Estimated by a model fitted to DFT

formula, theory, work of separation per unit area [J m-2]
ZrGe(001) [Pnma] grown on Pd2B(010) [Pnnm], surrogate r2SCAN+rVV10, 2.38